Values estimated by a neural network for real and hypothetical materials (not first-principles results).

Sb2S3(100) [Pnma] on a TiO2(110) [P42/mnm] substrate by ML-r2SCAN+rVV10 (remark: this method failed a lab check) → work of separation W_sep 0.33 J/m²